Estimates for ideal, clean interfaces

LaCuO3(01-12) [R-3c] grown on Ru5Si3(010) [Pbam] by ML-r2SCAN+rVV10 -> work of interfacial separation 3.98 J/m^2
F-43m GaP(111)A on P21/c BaO2H2(001) by ML-r2SCAN+rVV10 -> work of interfacial separation 1.02 J/m^2
Ti2N(210) [P42/mnm] grown on InGaN2(100) [Pmc21] [wurtzite (11-20)] by ML-r2SCAN+rVV10 (remark: this method failed a lab check: work of separation) -> work of interfacial separation 3.4 J/m^2
P63/mmc Tc(10-11) on C2/c ZnSiO3(100) by ML-r2SCAN+rVV10 (remark: this method failed a lab check: work of separation) -> work of interfacial separation 1.89 J/m^2